These calculated values have been blurred a little, so none is exact

4H-SiC, N at a C site next to the Si vacancy by approximate HSE06 (remark: N_C–v_Si can rearrange into a lower defect; v_Si can rearrange into a lower defect) → binding energy (positive if they attract) (N_C(+1) + v_Si(-3) → N_C–v_Si(-2)) 3.04 eV
wurtzite AlN, C on N's site next to Y on Al's site by approximate HSE06 → fixed-charge binding energy (q = 0) 0.74 eV
monoclinic HfO2, niobium at a hafnium site paired with a N_i interstitial by approximate HSE06 (remark: Nb_Hf–N_i(-3) can rearrange into a lower defect; Nb_Hf–N_i can rearrange into a lower defect) → location of ε(-3/-4) above the valence band edge 5.18 eV
α-Al2O3, C_O-Zr_Al complex by approximate HSE06 → transition level below conduction band (0/-1) 3.21 eV
wurtzite GaN (P63mc), substitutional fluorine on the nitrogen sublattice next to magnesium substituting for gallium by approximate HSE06 → energy released by the reaction F_N(0) + Mg_Ga(-1) → F_N–Mg_Ga(-1) 1.01 eV